Estimated by a model fitted to DFT

- 2H-MoS2, C_S-O_i pair: estimated HSE06 complex binding energy, C_S(-1) + O_i(0) → C_S–O_i(-1) 0.69 eV
- monoclinic ZrO2, I on the O site paired with Ta in place of one Zr atom: ML-estimated HSE06 binding energy in the neutral charge state 0.65 eV